Estimates for ideal, clean interfaces

surrogate r²SCAN+rVV10 gives a Pt₂Ge (101̄0)/Nb (110) junction a W_sep of 4.6 J/m^2.
surrogate r²SCAN+rVV10 gives a Cd (101̄0)/HfB₂ (101̄1) junction a W_sep of 1.9 J/m^2.
surrogate r²SCAN+rVV10 gives a Be (101̄0)/cubic C (111) junction (remark: this method failed a lab check: work of separation) a W_sep of 4.2 J/m^2.
surrogate r²SCAN+rVV10 gives a Pd (110)/RbDyO₂ (101̄4) junction (remark: this method failed a lab check: work of separation) a W_sep of 1.4 J/m^2.